{"formula": "Cmcm VB(010) on R3m MoS2(0001)", "xc": "ML-r2SCAN+rVV10 with HSE06 band edges", "remark": "this method failed a lab check", "Schottky barrier to the conduction band [eV]": 0.5}
{"formula": "HfGe on Cd2SeTe(110)", "xc": "ML-r2SCAN with HSE06 band edges", "remark": "this method failed a lab check", "Schottky barrier to the conduction band [eV]": -0.2}